Estimates, from a fitted model

Table. ML-estimated formation enthalpy [eV/at.].
Hf2 O6 Th1: -3.97
Pu31Zn20: -0.27
O6 P2 U1: -2.85
U2As: -0.52
O11 U1 V5: -2.80
Al8 Hg3 Li3 Np2: -0.29
As3 Be1 Li1 U1: -0.71
O3 Pu1 Sr1: -3.45
fcc NpH₂: -0.50
ThSi0.3Ge0.7O4: -3.26
Sc6 Te11 Th1: -1.40
U₀.₇₉Ti₂.₂₁O₆: -3.40
Li4 O5 Pu1: -2.55
Gd2UO6 [P212121]: -3.69
Ag1 Th1: -0.16